lanthanum tantalate (100) (P21/c) on top of copper gallium sulfide (110) (I-42d), coincidence cell 3 by ML-r²SCAN+rVV10 with HSE06 band edges => CBO (LaTaO4 − CuGaS2) 0.0 eV
KHoS2(0001) (R-3m) on top of copper indium sulfide (101) (I-42d) by ML-r²SCAN+rVV10 with HSE06 band edges (remark: 4f levels left out) => CBO (KHoS2 − CuInS2) 3.0 eV
tungsten diselenide (0001) (P63/mmc) on top of VFeSb(110) (F-43m) by ML-r²SCAN+rVV10 with HSE06 band edges => CBO (WSe2 − VFeSb) -0.1 eV
calcium fluoride (111) (Fm-3m) on top of thallium indium diselenide (100) (I4/mcm) by ML-r²SCAN+rVV10 with HSE06 band edges => CBO (CaF2 − TlInSe2) 4.2 eV